| Crystal | Theory | Remark | Result |
|---|---|---|---|
| β-Al0.25Ga1.75O3/β-Ga2O3 on β-Al0.25In0.25Ga1.5O3(−201) | an ML model of a dielectric-dependent hybrid with spin–orbit coupling | this method failed a lab check | conduction band lineup (β-Ga$_2$O$_3$ measured from β-Al$_{0.25}$Ga$_{1.75}$O$_3$) -0.16 eV |
| LaAlO$_3$/NaSbO$_3$ heterojunction, coherently strained to (001)-oriented SrZr$_{0.25}$Ti$_{0.75}$O$_3$ | an ML model of a dielectric-dependent hybrid with spin–orbit coupling | this method failed a lab check | conduction band lineup (NaSbO$_3$ measured from LaAlO$_3$) -2.97 eV |
| NaSbO$_3$/KTaO$_3$ heterojunction, coherently strained to (001)-oriented CaTiO$_3$ | an ML model of a dielectric-dependent hybrid with spin–orbit coupling | this method failed a lab check | conduction band lineup (KTaO$_3$ measured from NaSbO$_3$) 0.66 eV |
| PbTiO3/SrZr0.25Hf0.75O3 on SrTiO3(001) | an ML model of a dielectric-dependent hybrid with spin–orbit coupling | this method failed a lab check | conduction band lineup (SrZr$_{0.25}$Hf$_{0.75}$O$_3$ measured from PbTiO$_3$) 2.30 eV |
| LaGaO$_3$/SrSnO$_3$ heterojunction, coherently strained to (001)-oriented SrTiO$_3$ | an ML model of a dielectric-dependent hybrid with spin–orbit coupling | this method failed a lab check | conduction band lineup (SrSnO$_3$ measured from LaGaO$_3$) -1.74 eV |
| PbTiO3/BaZr0.25Ti0.75O3 on BaSnO3(001) | an ML model of a dielectric-dependent hybrid with spin–orbit coupling | this method failed a lab check | conduction band lineup (BaZr$_{0.25}$Ti$_{0.75}$O$_3$ measured from PbTiO$_3$) 0.07 eV |
| β-Ga$_{1.5}$Al$_{0.5}$O$_3$/β-Al$_{1.25}$In$_{0.25}$Ga$_{0.5}$O$_3$ heterojunction, coherently strained to (010)-oriented β-AlGaO$_3$ | an ML model of a dielectric-dependent hybrid with spin–orbit coupling | this method failed a lab check | conduction band lineup (β-Al$_{1.25}$In$_{0.25}$Ga$_{0.5}$O$_3$ measured from β-Al$_{0.5}$Ga$_{1.5}$O$_3$) 0.22 eV |
| BiGaO3/Sr0.5Pb0.5ZrO3 on NdGaO3(001) | an ML model of a dielectric-dependent hybrid with spin–orbit coupling | this method failed a lab check | conduction band lineup (Sr$_{0.5}$Pb$_{0.5}$ZrO$_3$ measured from BiGaO$_3$) 0.85 eV |
| Ca$_{0.5}$Pb$_{0.5}$Sn$_{0.75}$Ti$_{0.25}$O$_3$/NaSbO$_3$ heterojunction, coherently strained to (001)-oriented SrTiO$_3$ | an ML model of a dielectric-dependent hybrid with spin–orbit coupling | this method failed a lab check | conduction band lineup (NaSbO$_3$ measured from Ca$_{0.5}$Pb$_{0.5}$Sn$_{0.75}$Ti$_{0.25}$O$_3$) -2.19 eV |
| Ba0.5Pb0.5TiO3/BiScO3 on KTa0.5Nb0.5O3(001) | an ML model of a dielectric-dependent hybrid with spin–orbit coupling | this method failed a lab check | conduction band lineup (BiScO$_3$ measured from Ba$_{0.5}$Pb$_{0.5}$TiO$_3$) 1.04 eV |
| β-Al$_{1.25}$In$_{0.25}$Ga$_{0.5}$O$_3$/β-Ga$_{0.5}$Al$_{1.5}$O$_3$ heterojunction, coherently strained to (010)-oriented β-Ga$_2$O$_3$ | an ML model of a dielectric-dependent hybrid with spin–orbit coupling | this method failed a lab check | conduction band lineup (β-Al$_{1.5}$Ga$_{0.5}$O$_3$ measured from β-Al$_{1.25}$In$_{0.25}$Ga$_{0.5}$O$_3$) 0.72 eV |
| KTaO$_3$/La$_{0.5}$Bi$_{0.5}$In$_{0.5}$Y$_{0.5}$O$_3$ heterojunction, coherently strained to (001)-oriented BaTiO$_3$ | an ML model of a dielectric-dependent hybrid with spin–orbit coupling | this method failed a lab check | conduction band lineup (La$_{0.5}$Bi$_{0.5}$In$_{0.5}$Y$_{0.5}$O$_3$ measured from KTaO$_3$) 1.29 eV |
| β-Ga$_{1.25}$Al$_{0.75}$O$_3$/β-Al$_{0.25}$In$_{0.5}$Ga$_{1.25}$O$_3$ heterojunction, coherently strained to (010)-oriented β-Al$_{0.75}$In$_{0.5}$Ga$_{0.75}$O$_3$ | an ML model of a dielectric-dependent hybrid with spin–orbit coupling | this method failed a lab check | conduction band lineup (β-Al$_{0.25}$In$_{0.5}$Ga$_{1.25}$O$_3$ measured from β-Al$_{0.75}$Ga$_{1.25}$O$_3$) -0.93 eV |
| YSc$_{0.5}$Al$_{0.5}$O$_3$/Ag$_{0.5}$Na$_{0.5}$SbO$_3$ heterojunction, coherently strained to (001)-oriented KSbO$_3$ | an ML model of a dielectric-dependent hybrid with spin–orbit coupling | this method failed a lab check | conduction band lineup (Na$_{0.5}$Ag$_{0.5}$SbO$_3$ measured from YAl$_{0.5}$Sc$_{0.5}$O$_3$) -4.04 eV |
| LaScO3/YInO3 on PrScO3(001) | an ML model of a dielectric-dependent hybrid with spin–orbit coupling | this method failed a lab check | conduction band lineup (YInO$_3$ measured from LaScO$_3$) -1.30 eV |
| Ba$_{0.5}$Sr$_{0.5}$Zr$_{0.5}$Ti$_{0.5}$O$_3$/LaScO$_3$ heterojunction, coherently strained to (001)-oriented K$_{0.5}$Ag$_{0.5}$NbO$_3$ | an ML model of a dielectric-dependent hybrid with spin–orbit coupling | this method failed a lab check | conduction band lineup (LaScO$_3$ measured from Ba$_{0.5}$Sr$_{0.5}$Zr$_{0.5}$Ti$_{0.5}$O$_3$) 2.06 eV |
| LaGaO$_3$/YGaO$_3$ heterojunction, coherently strained to (001)-oriented KTaO$_3$ | an ML model of a dielectric-dependent hybrid with spin–orbit coupling | this method failed a lab check | conduction band lineup (YGaO$_3$ measured from LaGaO$_3$) 0.06 eV |
| PbHfO3/Ba0.5Ca0.5Zr0.25Hf0.75O3 on BaZr0.5Sn0.5O3(001) | an ML model of a dielectric-dependent hybrid with spin–orbit coupling | this method failed a lab check | conduction band lineup (Ba$_{0.5}$Ca$_{0.5}$Zr$_{0.25}$Hf$_{0.75}$O$_3$ measured from PbHfO$_3$) 1.30 eV |
| Sr$_{0.5}$Ca$_{0.5}$Zr$_{0.75}$Hf$_{0.25}$O$_3$/AgNbO$_3$ heterojunction, coherently strained to (001)-oriented Ba$_{0.5}$Pb$_{0.5}$TiO$_3$ | an ML model of a dielectric-dependent hybrid with spin–orbit coupling | this method failed a lab check | conduction band lineup (AgNbO$_3$ measured from Sr$_{0.5}$Ca$_{0.5}$Zr$_{0.75}$Hf$_{0.25}$O$_3$) -2.61 eV |
| β-Ga$_{0.75}$Al$_{1.25}$O$_3$/β-Ga$_{0.5}$Al$_{1.5}$O$_3$ heterojunction, coherently strained to (010)-oriented β-Ga$_2$O$_3$ | an ML model of a dielectric-dependent hybrid with spin–orbit coupling | this method failed a lab check | conduction band lineup (β-Al$_{1.5}$Ga$_{0.5}$O$_3$ measured from β-Al$_{1.25}$Ga$_{0.75}$O$_3$) 0.18 eV |
| NaSbO$_3$/BaZrO$_3$ heterojunction, coherently strained to (001)-oriented BiYO$_3$ | an ML model of a dielectric-dependent hybrid with spin–orbit coupling | this method failed a lab check | conduction band lineup (BaZrO$_3$ measured from NaSbO$_3$) 2.90 eV |
| KTaO$_3$/SrHfO$_3$ heterojunction, coherently strained to (001)-oriented SrTiO$_3$ | an ML model of a dielectric-dependent hybrid with spin–orbit coupling | this method failed a lab check | conduction band lineup (SrHfO$_3$ measured from KTaO$_3$) 2.42 eV |
| β-In0.5Ga1.5O3/β-Al0.75Ga1.25O3 on β-Ga2O3(010) | an ML model of a dielectric-dependent hybrid with spin–orbit coupling | this method failed a lab check | conduction band lineup (β-Al$_{0.75}$Ga$_{1.25}$O$_3$ measured from β-In$_{0.5}$Ga$_{1.5}$O$_3$) 1.27 eV |
| PbGe$_{0.75}$Ti$_{0.25}$O$_3$/SrZrO$_3$ heterojunction, coherently strained to (001)-oriented GdScO$_3$ | an ML model of a dielectric-dependent hybrid with spin–orbit coupling | this method failed a lab check | conduction band lineup (SrZrO$_3$ measured from PbTi$_{0.25}$Ge$_{0.75}$O$_3$) 2.02 eV |